Estimates, from a fitted model

# ML-estimated elastic stiffness c_12 [gigapascals]; ML-estimated Debye temperature θ_D [K]; ML-estimated formation enthalpy [eV per atom]
FeCo3Ge2: 143 383 -0.21
Co0.6Pt0.4: 140 334 -0.10
FeVSb4: 28.1 294 -0.12
Sr3Si2H6N6O19: 29.7 343 -1.33
GdGaNi2 (Fm-3m): 82 269 -0.51
KLiWO4 (potassium lithium tungstate): 21.2 245 -2.38
Mo3Sb5.57Te1.43: 73 277 -0.16
Al2Ge3Mg3O12: 112 665 -2.75
CoFeZn: 113 384 -0.09
CS: 3.36 137 0.37
As0.44Pd0.56: 114 226 -0.41
C0.94Ge0.06O2 (P42/mnm): 8.1 225 -1.43
LuB: 55 361 -0.63
FeRhCu: 145 355 -0.06
NaI0.1Br0.9: 10.8 209 -1.81
Sb7W3: 87 269 0.06
SbPd3: 138 213 -0.48
ZrBe2O4: 121 762 -3.39
ZnB2O4 (zinc metaborate): 144 768 -2.52
ClNa2O6P: 19.4 373 -1.47
Ca5Bi3: 23.8 203 -0.94
Ba3Sr3Br2F10: 32.6 280 -3.94
Ta1.3Mn1.7: 49.8 353 -0.16
CuPd4: 165 289 -0.05
MoC: 225 756 -0.19
Ho2Ti2S7: 49.2 323 -1.84
ordered ScI0.5Br3.5: 9.5 137 -1.57
Ge0.972Ni0.028: 45.8 333 0.02
Tb6Zr3Ge7O29: 103 460 -3.02
TlSi3Ag: 59 272 0.11
Cu0.89Zr1.4B0.6: 89 331 -0.42
GeHg4: 36.7 83.8 0.05